At the ML-r²SCAN level, PtHfGe (platinum hafnium germanide) [P4/mbm] shows a predicted energy band gap of 0.0 eV. According to ML-r²SCAN, CaAlCu3NiF16 [C2/m] has a predicted energy band gap of 0.8 eV. At the ML-r²SCAN+rVV10 level, Rb2SrF4 [I4/mmm] shows a predicted energy band gap of 6.3 eV. At the ML-r²SCAN level, the Y-Pd-Ga compound YPdGa5 [P4/mmm] shows a predicted energy band gap of 0.0 eV. According to ML-r²SCAN, Sc4InN5 (scandium indium nitride) [I4/m] has a predicted energy band gap of 1.2 eV. According to ML-PBEsol, the Ca-Pd-Zn compound Ca2PdZn [Fm-3m] has a predicted energy band gap of 0.0 eV. According to ML-r²SCAN, Pt2SiS4 [Imma] has a predicted energy band gap of 0.4 eV. At the ML-r²SCAN level, the Sr-In-Sn compound SrIn7Sn4 [P-1] shows a predicted energy band gap of 0.0 eV.